Machine-learning estimates, not calculations

crystal; system; theory; binding energy Eb (positive = bound) for Fermi level at the host's own trapped hole's level [eV]
monoclinic hafnia; phosphorus-tungsten pair (P_Hf–W_Hf); estimated hybrid DFT (HSE06); 0.39